Surrogate-model predictions

- I4/mcm Hf2Si(211) grown on Pm-3m RuAl(100): surrogate r2SCAN+rVV10 ideal work of separation 5.94 J m-2
- P6_3/mmc Cr2AlC(10-10) grown on P6_3/mmc Ta4AlC3(0001): surrogate r2SCAN+rVV10 ideal work of separation 2.99 J m-2
- Nb2C(0001) (anti-CdI2 structure) covered by Sr(001): surrogate r2SCAN+rVV10 (remark: this method has passed no lab check, and failed one on pairs that react) ideal work of separation 1.83 J m-2
- Pm-3n W(100) on Cmcm MgTi2O5(110): surrogate r2SCAN+rVV10 (remark: this method failed a lab check: work of separation) ideal work of separation 2.17 J m-2
- P63/mmc Ti2AlC(0001) on P2/c LuTaO4(010): surrogate r2SCAN+rVV10 (remark: this method failed a lab check: work of separation) ideal work of separation 2.06 J m-2
- P4_2/mnm RuO2(101) grown on Cmcm VB(010): surrogate r2SCAN+rVV10 ideal work of separation 4.59 J m-2
- I4/m Zr5Te4(100) grown on F-43m AlP(110): surrogate r2SCAN+rVV10 (remark: this method failed a lab check: work of separation) ideal work of separation 1 J m-2
- Pm-3m LiTl(110) grown on P4_2/nmc ZrO2(101): surrogate r2SCAN+rVV10 (remark: this method failed a lab check: work of separation) ideal work of separation 0.83 J m-2
- Pm-3m CsHgF3(110) on I-42d CuGaS2(110): surrogate r2SCAN+rVV10 ideal work of separation 0.92 J m-2
- P-6m2 MoP(0001) grown on Pm-3n V3Sb(111): surrogate r2SCAN+rVV10 ideal work of separation 4.9 J m-2
- Fddd Ag2SO4(011) grown on R-3m NaYS2(10-14): surrogate r2SCAN+rVV10 ideal work of separation 1.03 J m-2
- Pm-3m BaNbO3(100) grown on Fddd TiSi2(010): surrogate r2SCAN+rVV10 ideal work of separation 1.94 J m-2
- Cmcm TaB(010) grown on Fd-3m Y2Ti2O7(100): surrogate r2SCAN+rVV10 (remark: this method failed a lab check: work of separation) ideal work of separation 2.15 J m-2
- F-43m BAs(110) on R-3 MgPdF6(01-12): surrogate r2SCAN+rVV10 ideal work of separation 1.71 J m-2
- P-3m1 CaI2(0001) grown on Pmc2_1 ScAlN2(100) [wurtzite (11-20)]: surrogate r2SCAN+rVV10 ideal work of separation 0.37 J m-2
- Fd-3m TiW(100) [bcc (100)] grown on Fd-3m Ti2C(100): surrogate r2SCAN+rVV10 ideal work of separation 4.81 J m-2